| Formula | Symmetry | Functional | Result |
|---|---|---|---|
| LiScTe$_2$ | P$\bar{4}$m2 | ML-r2SCAN | electronic permittivity 5.40 |
| LiAg5Cl6 | C2/m | ML-HSE06 | electronic permittivity 3.90 |
| AgInF$_5$ | C2/c | ML-HSE06 | electronic permittivity 2.56 |
| Ba$_2$AsO$_3$N | Pnma | ML-HSE06 | electronic permittivity 3.60 |
| Sr$_3$Hf$_2$O$_7$ | I4/mmm | ML-r2SCAN | electronic permittivity 3.87 |
| GaCr$_3$GeSe$_8$ | R3m | ML-r2SCAN and PBEsol+U | electronic permittivity 13.4 |
| BaIn2P2 | P622 | ML-HSE06 | electronic permittivity 10.6 |
| Ca$_4$ZnO$_5$ | R$\bar{3}$m | ML-r2SCAN0 | electronic permittivity 3.43 |
| (PH$_4$)$_2$Rb$_3$In$_4$TaF$_{22}$ | P1 | ML-r2SCAN | electronic permittivity by r2SCAN 2.24 |
| CaKTiTaO$_6$ | F$\bar{4}$3m | ML-HSE06 | electronic permittivity 4.82 |
| CdZnTeSe | Cm | ML-r2SCAN and r2SCAN+rVV10 | electronic permittivity 7.14 |
| LaY2TaO7 | Cmcm | ML-r2SCAN | electronic permittivity by r2SCAN 4.32 |
| K$_{10}$MnGa$_9$O$_{20}$(OH)$_4$ | P1 | ML-r2SCAN | electronic permittivity by r2SCAN 2.99 |
| Er(TeO3)Cl | Pnma | ML-r2SCAN | electronic permittivity 3.42 |
| Sr$_2$PbSeS$_3$ | Ama2 | ML-r2SCAN and r2SCAN+rVV10 | electronic permittivity 5.87 |
| Li$_4$Ti$_5$Ni$_3$SnO$_{17}$ | C2/m | ML-r2SCAN+U and HSE06 | electronic permittivity 4.28 |
| SrAg$_2$TiSe$_3$S | P1 | ML-r2SCAN and r2SCAN+rVV10 | electronic permittivity 8.2 |
| MgTa(AsO$_4$)$_2$ | C2/m | ML-r2SCAN | electronic permittivity 3.56 |
| SrBrCl | Pnma | ML-r2SCAN and r2SCAN+rVV10 | electronic permittivity 3.19 |
| Mg3HgS4 | Pmn21 | ML-r2SCAN | electronic permittivity 4.50 |
| C7H3KN2O6 | C2/c | ML-r2SCAN | electronic permittivity 2.91 |
| PrCu3O2(SeO3)2Cl | Pmmn | ML-HSE06 | electronic permittivity 3.79 |
| Cu$_5$O$_2$(VO$_4$)$_2$ | P$\bar{1}$ | ML-HSE06 | electronic permittivity 4.39 |
| Ca$_4$Mg$_4$Hg$_3$S$_{11}$ | P6$_3$mc | ML-r2SCAN | electronic permittivity by r2SCAN 5.23 |